Task: estimate the ML-r2SCAN+rVV10 with HSE06 band edges result for MgO (100) (Fm-3m) grown on Pb$_2$OClF (010) (Cmme), coincidence cell 3.
Answer: valence-band offset (MgO minus Pb$_2$OClF) 1.07 eV

Q: What does ML-hybrid DFT (HSE06) give for Co on the Ti site (CoTi) in Ca$_4$TiN$_4$ (space group No. 2) (remark: further charges may be stable)?
A: The (0/1+) donor level above the valence band is 0.65 eV.

Task: estimate the ML-DFT (r2SCAN) result for the (-112) surface of FrRbZnRhF8 (space group P-1).
Answer: surface formation energy 0.24 J/m2

Task: estimate the ML-DFT (r2SCAN) result for YPt5Hf2 (space group Cc).
Answer: bulk elastic modulus 182 GPa

Q: What does ML-DFT (r2SCAN) give for YCr$_2$Mo$_3$ (space group No. 123)?
A: The estimated electronic band gap is 0.00 eV.

Task: estimate the ML-hybrid DFT (HSE06) result for PaAlSbO$_6$ (space group No. 163).
Answer: estimated electronic band gap 0.44 eV

Q: What does ML-DFT (r2SCAN) give for Ba3ZnO4 (space group Pmn21)?
A: The r2SCAN electronic dielectric constant is 3.94.

Task: estimate the ML-r2SCAN+U result for a neutral O vacancy (VO) in AgInAs$_2$O$_7$ (space group No. 15) (in the oxygen-rich limit).
Answer: E$_{form}$ 2.02 eV